None of the values below was calculated or measured; each is a machine-learned estimate of what the named method would yield. Some random noise has been added.

Our surrogate HSE06 estimate of the binding energy (positive if they attract) (between neutral defects) for germanium-site magnesium paired with germanium-site platinum (Mg$_{Ge}$–Pt$_{Ge}$) in zinc-blende Si$_{0.5}$Ge$_{0.5}$ (chemically ordered alloy) is about 0.4 eV.
Applied to an interface between Ca₅Si₃ and Ge(111) containing C occupying one Ge site (remark: an idealized interface), surrogate r²SCAN gives the best-site segregation energy (interface minus semiconductor interior) as -0.4 eV.
The surrogate r²SCAN data give the work of separation after relaxation for Ir(111) bonded to Pd₂Si(0001) (Fe2P type) with O at a coverage of 0.56 ML in between (remark: not checked against measurements) as 1.3 J/m².
Our surrogate r²SCAN+rVV10 estimate of the separation energy per unit area (after relaxation, impurity kept on the side that minimizes the energy) for an interface holding H at a coverage of 1.83 ML between Bi(0001) and Mo-terminated SrMoO₃(001) (cubic perovskite type) (remark: this method has passed no lab check, and failed one on pairs that react) is 0.47 J/m².
Property: best-site segregation energy (interface minus semiconductor interior); system: the O interstitial placed at the amorphous Zr₀.₆Tm₀.₄O₁.₅₄N₀.₁₇-on-Si(001) interface (remark: an idealized interface; a learned potential made the glass); surrogate r²SCAN value: about -1.0 eV.
According to surrogate r²SCAN, the work of adhesion (energy per area to part the interface into relaxed surfaces, leaving the impurity where the energy is lower) for the NiAl(110)/Ni₂B(112) (CuAl2 type) junction incorporating Cl at a coverage of 1/2 ML (remark: not checked against measurements) equals 0.47 J/m².
The surrogate r²SCAN number for the interfacial dopant segregation energy of the As_Si substitutional defect at the Lu (hcp)/Si(111) interface (remark: an idealized interface) is about -1.3 eV.
Entry for the W_i defect in the interfacial region of Be₅Au/Si(110) (remark: an idealized interface): surrogate r²SCAN interface segregation energy (lowest-energy interface site minus semiconductor bulk site) = -2.1 eV.
The surrogate HSE06 value of the cumulative binding energy for a vacancy decorated with three Bi and one Mg on adjacent substitutional sites in Si-I (remark: all defects neutral) is 7.31 eV.
Checked the surrogate r²SCAN work of adhesion (energy per area to part the interface into relaxed surfaces, leaving the impurity where the energy is lower) for CuPd(110) deposited over 8.7e14 atoms/cm² of N on ZnGa₂O₄(001) (spinel type) (remark: not checked against measurements) and got about 0.5 J/m².
We report the surrogate HSE06 interstitial trapping energy for the complex formed when interstitial Ta joins the vacancy-dopant cluster BV in diamond-cubic germanium (remark: all defects neutral) as 4.4 eV.
The surrogate HSE06 association energy (energy released on pairing, with all species neutral) for the nearest-neighbour pair of Sb substituting for S and one Zn atom adsorbed on the sheet in ML WS₂ is 1.5 eV.
